Surrogate-model predictions

With surrogate r2SCAN+rVV10, we obtain for a film of Pt(111) on MgGeN₂(100) (remark: this method failed a lab check: work of separation) a work of separation of 2.51 J/m².
With surrogate r2SCAN+rVV10, we obtain for a film of PrMg(100) on Ru(101̄0) a work of separation of 3.82 J/m².
Calculations on Hf(0001) on a CaWO₄(112) substrate with surrogate r2SCAN+rVV10 (remark: this method failed a lab check: a work of adhesion's change between two substrates) yield a work of separation of 1.96 J/m².
With surrogate r2SCAN+rVV10, we obtain for a film of hexagonal NbN(101̄1) on Ni₅Ge₃(110) a work of separation of 3.46 J/m².
With surrogate r2SCAN+rVV10, we obtain for a film of CuInS₂(110) on LaScO₃(100) a work of separation of 1.13 J/m².
With surrogate r2SCAN+rVV10, we obtain for a film of Th(100) on CdP₂(100) (remark: this method failed a lab check: work of separation) a work of separation of 1.67 J/m².
With surrogate r2SCAN+rVV10, we obtain for a film of MgAg(100) on Sb(0001) a work of separation of 0.87 J/m².
Calculations on a film of Nb(110) on ScB₁₂(111) with surrogate r2SCAN+rVV10 yield a work of separation of 6.98 J/m².
Calculations on I41/a BaWO4(101) on Pna21 BeSiN2(100) with surrogate r2SCAN+rVV10 yield a work of separation of 1.18 J/m².
With surrogate r2SCAN+rVV10, we obtain for a film of cubic ZrO₂(110) on GdNbO₄(010) a work of separation of 1.31 J/m².
Calculations on a film of TaS₂(0001) on TaVO₅(100) with surrogate r2SCAN+rVV10 (remark: this method failed a lab check: work of separation) yield a work of separation of 0.15 J/m².
With surrogate r2SCAN+rVV10, we obtain for I41/amd YSi2(001) on R-3m Ca2AsI(10-14) (remark: this method failed a lab check: work of separation) a work of separation of 0.74 J/m².